{"compound": "CrV3S6 (011) surface", "space_group": "P1", "method": "ML-RPBE", "OH adsorption energy (RPBE) [eV]": 0.04}
{"compound": "Co5Rh7 (101) surface", "space_group": "Ibam", "method": "ML-RPBE", "E_ads(O) from RPBE [eV]": 0.27}
{"compound": "Ag15Te8 (0001) surface", "space_group": "P3m1", "method": "ML-DFT (r2SCAN)", "E_ads of H2O (r2SCAN) [eV]": -0.43}
{"compound": "Rh2VAl (112) surface", "space_group": "I4/mmm", "method": "ML-DFT (r2SCAN)", "meta-GGA (r2SCAN) adsorption energy for *F [eV]": -1.54}